Task: estimate the ML-HSE06+SOC result for Al0.125Ga0.875Sb/In0.1875Al0.8125Sb on a (001) GaSb substrate (remark: this method failed a lab check).
Answer: barrier height for holes going from Al0.125Ga0.875Sb to In0.1875Al0.8125Sb 0.24 eV

Task: estimate the ML-r²SCAN result for Ni5GaY5Ge (P21/c).
Answer: intraband plasma frequency 2.32 eV